ML-DFT-r2SCAN gives orthorhombic Au3PtAgZr3La4 [Fmmm] a vt of 1.59 km s⁻¹. ML-DFT-r2SCAN gives rhombohedral Zr6YS8 [R-3] a vt of 3.26 km s⁻¹. ML-DFT-r2SCAN gives orthorhombic Ba8Ga3Si3Rh2 [Pmm2] a vt of 1.64 km s⁻¹. ML-DFT-r2SCAN predicts that tetragonal In11NiLa3 [P4/mmm] has a vt of 2.06 km s⁻¹.